ML estimates for materials that may not exist (not calculations):

[ML-r2SCAN+rVV10 with HSE06 band edges] LaSe (100)/CuNbO3 (021) (remark: this method failed a lab check): Schottky barrier Φn = 0.24 eV
[ML-r2SCAN+rVV10] CsRbInAs2 (Pnma): isotopically pure average lattice thermal conductivity at 300 K (r2SCAN, BTE) = 0.38 W/mK
[an ML model of the study of adsorption in HSE06 (starting from r2SCAN's structures)] GaCa3N4 (201) (Cmmm): Ead of S using HSE06 = -1.49 eV
[ML-DFT-r2SCAN] BaSrCa2Si2 (Pnma): εs = 28.0
[ML-HSE06+SOC] In0.6875Ga0.3125As0.5625Sb0.4375/Al0.6875Ga0.3125As0.6875Sb0.3125, strained to In0.125Al0.875Sb (001) (remark: this method failed a lab check): valence band offset Ev(In0.6875Ga0.3125As0.5625Sb0.4375) − Ev(Al0.6875Ga0.3125As0.6875Sb0.3125) = 0.11 eV
[ML-DFT-r2SCAN] PbSnC4N2H16I6 (P1), (001) surface, from the bulk band edges: ionization potential = 5.35 eV
[ML-r2SCAN+rVV10] RbHf2Br9 (102) (P2/c): ionization potential = 7.17 eV
[ML-DFT-r2SCAN] Ba3Sn13 (I-4m2), (100) surface: surface energy σ = 0.37 J/m^2
[ML-DFT-r2SCAN] amorphous Si0.86Ba0.07Al0.07OxNy (N/(N+O) = 0.63) (remark: a learned potential made the glass): dielectric constant κ (static) = 8.0
[ML-DFT-HSE06] Rb3Ta3Br8Cl4O3 (C2): estimated electronic band gap = 3.38 eV
[ML-DFT-r2SCAN] amorphous N0.33Si0.33H0.25B0.09 (2.419 g/cc) (remark: a learned potential made the glass): dielectric constant κ (static) = 7.8
[ML-r2SCAN and HSE06] CsLi6NbO6 (P-6): high-frequency dielectric constant = 3.25